Approximate values from a learned model for known or invented materials (not simulated directly)

Q: What does ML-r²SCAN give for the CaRhIn(210) surface (Pnma)?
A: The ΔE_ads(NH3) at the r²SCAN level is -0.87 eV.

Task: estimate the ML-r²SCAN+rVV10 result for HfO2-SiO2-Ta2O5 glass (molar ratio 67.7:24.7:7.5) (remark: a learned potential made the glass).
Answer: energy of formation -3.42 eV atom⁻¹

Q: What does ML-r²SCAN+rVV10 give for Si0.7Ba0.25Al0.05O0.22N glass (remark: a learned potential made the glass)?
A: The density (d) is 3.82 g/cm³.

Q: What does ML-r²SCAN give for LiAg2VO4 (P-1)?
A: The direction-averaged coefficient of linear thermal expansion (CLTE) at 300 K is 14.6 10⁻⁶/K.

Q: What does ML-r²SCAN with HSE06 band edges give for a Mn3GaC/SiGe(001) Schottky contact (remark: this method failed a lab check)?
A: The electron Schottky barrier is 0.61 eV.

Task: estimate the ML-HSE06+SOC result for the Ge/SiGe (40.625% Ge) interface, coherently strained to (001)-oriented GaAs0.1875P0.8125 (remark: this method failed a lab check).
Answer: conduction-band edge of Si0.59375Ge0.40625 above that of Ge -0.24 eV

Q: What does ML-r²SCAN with hybrid band edges give for amorphous TaO1.82N0.45 on a GaN substrate (remark: a learned potential made the glass; this method failed a lab check)?
A: The conduction-band edge of Ta1O1.82N0.45 above that of GaN is 0.81 eV.

Task: estimate the ML model of a dielectric-dependent hybrid+SOC result for the LaScO3/PbZr0.25Ge0.75O3 interface, coherently strained to (001)-oriented LSAT (remark: this method failed a lab check).
Answer: conduction-band edge of PbZr0.25Ge0.75O3 above that of LaScO3 -2.26 eV

Q: What does ML-r²SCAN give for Ba4PbBi3O12 (R-3)?
A: The compression modulus is 113 GPa.

Task: estimate the ML-r²SCAN result for Li3Mn2SiNi6O16 (Fmm2).
Answer: effective mass of holes 2.57 m_e

Task: estimate the ML-r²SCAN result for Sr4Sn5Ge2Au11 (I4/mcm).
Answer: modulus of elasticity in shear 19.7 GPa

Task: estimate the ML-r²SCAN result for crystalline RhW on amorphous SiO2 (remark: a learned potential made the glass; this method failed a lab check).
Answer: effective metal work function 4.53 eV

Q: What does ML-r²SCAN+rVV10 give for the CaInGaS4(111) surface (P4122)?
A: The E_surf is 0.61 J/m^2.

Q: What does ML-r²SCAN+rVV10 give for Re(0001)/α-silicon nitride-type Si3N4(0001) (remark: this method failed a lab check)?
A: The interfacial cleavage energy is 2.66 J/m^2.

Q: What does ML-r²SCAN+rVV10 give for the neutral point defect V_{Te} in Bi2O2(TeO3) (Aem2) (Te-rich growth conditions)?
A: The ΔE_f is 5.36 eV.

Task: estimate the ML-r²SCAN result for AgZnGa2 (Cmcm).
Answer: compression modulus 78 GPa

Q: What does ML-r²SCAN+rVV10 with HSE06 band edges give for Ir(111)/Ta2O5(110)?
A: The electron Schottky barrier is 2.27 eV.

Task: estimate the ML-r²SCAN with HSE06 band edges result for a Pd3Pb/Si(111) Schottky contact, with B segregated at the interface (remark: this method failed a lab check).
Answer: electron Schottky barrier 0.72 eV

Q: What does ML-r²SCAN+rVV10 give for Al2O3-GeO2-SiO2 glass (molar ratio 53.8:27.7:18.5) (remark: a learned potential made the glass)?
A: The density (d) is 3.40 g/cm³.

Q: What does ML-HSE give for the AgSn2(VO4)3(10-14) surface (R-3c) (from the bulk band edges)?
A: The VBM depth below vacuum is 8.23 eV.

Task: estimate the ML-r²SCAN result for the dilute limit of Ba doping in alpha-chromium.
Answer: E_sol relative to the pure solute element 6.54 eV

Task: estimate the ML-HSE result for the point defect As_{P} in KBeAlAsP (Imm2) (remark: further charges may be stable).
Answer: (+/0) level relative to the valence band maximum 0.01 eV

Q: What does ML-r²SCAN give for TiCu2As2 (P-3m1)?
A: The plasma energy is 2.60 eV.

Task: estimate the ML-r²SCAN result for amorphous Al2O3 covered by Ir3Sb (remark: a learned potential made the glass; this method failed a lab check).
Answer: effective metal work function 4.84 eV

Task: estimate the ML-r²SCAN+rVV10 with HSE06 band edges result for the Ti(11-20)–1L-BiOI interface (remark: this method failed a lab check).
Answer: electron Schottky barrier -0.70 eV

Task: estimate the ML-r²SCAN result for the neutral point defect V_{Hg} in K2AuHg (P21/m) (Hg-rich growth conditions).
Answer: ΔE_f 0.64 eV

Q: What does ML-r²SCAN with HSE06 band edges give for a NbZn3/Ga2AsP(110) Schottky contact (remark: this method failed a lab check)?
A: The electron Schottky barrier is 1.01 eV.

Task: estimate the ML-r²SCAN+U result for the (101) surface of Mn2CrTaO6 (P21/c) (from the bulk band edges).
Answer: VBM depth below vacuum 5.53 eV

Task: estimate the ML-r²SCAN+rVV10 result for amorphous Ta77S23 oxide (remark: a learned potential made the glass).
Answer: energy of formation -2.75 eV atom⁻¹

Task: estimate the ML-HSE06+SOC result for Mg0.1875Cd0.0625Zn0.75O/In0.125Al0.625Ga0.25N on Al0.35Ga0.65N(0001) (remark: this method failed a lab check).
Answer: conduction-band edge of In0.125Al0.625Ga0.25N above that of Mg0.1875Cd0.0625Zn0.75O 0.61 eV

Q: What does ML-r²SCAN with HSE06 band edges give for the point defect As_{Si} in dibarium trisilicate (P21/c) (remark: further charges may be stable)?
A: The (+/0) level relative to the valence band maximum is 3.54 eV.

Task: estimate the ML-r²SCAN result for La4GaAl (C2/m).
Answer: predicted bandgap 0.00 eV